Estimates, from a fitted model

For each compound: ML-estimated static dielectric constant; ML-estimated enthalpy of formation from the elements [eV/atom]; ML-estimated bulk modulus B [GPa]; ML-estimated band-gap energy [electron-volts]
LaHI₂Se₇·3H₂O 7.9 -0.69 16.2 2.28
AlTiNbO6 25.6 -3.17 194 3.45
rubidium lutetium lead oxide (RbLu₅PbO₉) 20.4 -3.26 115 3.84
Ge₀.₇Sn₀.₃N₂ (No. 205) 16.5 0.08 244 2.71
WMoLaLiO₈ 11.9 -2.60 80 3.83
Ni₂La₃Sb₃O₁₄ 16.3 -2.42 155 3.17
GdLuO3 23.1 -3.84 155 5.77
Bi₀.₂₈Y₀.₇₂PO₄ 13.2 -2.91 93 4.78
YbPS₃ 12.1 -1.24 44.0 1.85
rubidium thallium fluoride (Rb₃Tl₂F₉) 8.1 -2.41 29.0 4.77
aluminum selenide (AlSe) (No. 194) 8.5 -0.99 29.0 2.33
neodymium manganese niobium oxide (NdMn₂NbO₆) 26.9 -2.83 143 2.22
SrHfSi₃O₉ (No. 188) 7.8 -3.37 120 6.93
Dy₂Sr₃Cl₂O₅ (No. 139) 15.3 -3.42 79 5.20
I41/a NaBiMoWO8 22.0 -1.95 78 3.12
copper palladium sulfide (Cu₂PdS₄) 12.2 -0.29 65 0.77